Estimated by a model fitted to DFT

[ML-HSE06] zinc-blende SiGe [F-43m], B on Ge's site next to Mg on Ge's site, an ordered alloy (remark: shallow levels aren't counted): (−/3−) thermodynamic transition level above the valence band edge = 0.6 eV
[ML-estimated r²SCAN] BAs [F-43m], Si migration by the interstitial mechanism, zinc-blende, charge +4: migration barrier = 2.51 eV
[ML-predicted HSE06] rhombohedral lanthanum aluminum oxide [R-3c], substitutional As impurity at the O site next to a substitutional P impurity at the La site: association energy (As_{O} (q = -1) + P_{La} (q = +2) ⇌ (As_{O}–P_{La}) (q = +1), positive if bound) = 2.17 eV
[surrogate HSE06] tetragonal rutile stannic oxide, substitutional Te impurity at the O site next to a substitutional Zn impurity at the Sn site (remark: shallow levels aren't counted): (6+/5+) thermodynamic transition level above the valence band edge = 0.27 eV
[ML-estimated r²SCAN] corundum aluminium oxide [R-3c], Ni hopping between interstitial positions, +1 charge state: migration barrier = 2.07 eV
[surrogate HSE06] zinc-blende ZnSe [F-43m], F on Se's site next to Si on Zn's site (remark: shallow levels aren't counted): (+/−) thermodynamic transition level above the valence band edge = 2.34 eV
[ML-HSE06] cubic calcium difluoride, substitutional Y impurity at the Ca site next to a vacancy on the F sublattice (remark: shallow levels aren't counted): (+/0) thermodynamic transition level above the valence band edge = 7.47 eV
[ML-estimated HSE06] zinc-blende gallium(III) arsenide, Fe interstitial next to a Li interstitial (remark: shallow levels aren't counted): (2+/+) thermodynamic transition level above the valence band edge = 0.42 eV